Calculated results with some random noise added

Crystal; Space group; Case; Method; Result
hexagonal C1 Si1; P63mc, no. 186; Ti diffusing interstitially, 4H, 2+ charge state, unpaired electrons: 2; approximate DFT-r2SCAN; (0 0 1) in-plane migration barrier 2.96 eV
polar orthorhombic HfO2; Pca21, no. 29; Y_{Hf}–Y_{Hf} complex; approximate DFT-HSE06; binding energy E_b (E_F = E_v + E_g/2, > 0 is attractive) 0.11 eV